Surrogate-model predictions

Compound; Case; Theory; Binding energy (isolated defects minus complex) for Mo_Hf• + Ti_Hf× ⇌ (Mo_Hf–Ti_Hf)• [eV]
monoclinic HfO2; Mo replacing Hf paired with Ti replacing Hf; ML-predicted DFT-HSE06; 0.07